Estimated by a model fitted to DFT

Within ML-HSE06, a nearest-neighbor pair of a Be_Si substitution and aluminum on the carbon site in 4H-SiC is found to have a fixed-charge binding energy (q = -1) of 2.22 eV.

Within ML-estimated HSE06, niobium in place of one germanium atom paired with a missing oxygen atom in rutile GeO2 in P42/mnm is found to have a binding energy (positive if they attract) (Fermi level at the valence band's top) of -0.7 eV.

Within ML-estimated HSE06, Nb at a Si site next to Ti replacing a Si atom in Si2N2O in Cmc21 is found to have a binding energy (positive if they attract) (Nb_Si(-1) + Ti_Si(-1) → Nb_Si–Ti_Si(-2)) of -0.23 eV.

Within ML-estimated HSE06, Mg substituting for Al next to an extra, interstitial N atom in wurtzite AlN is found to have a binding energy (Fermi level at the conduction band's bottom) of -1.18 eV.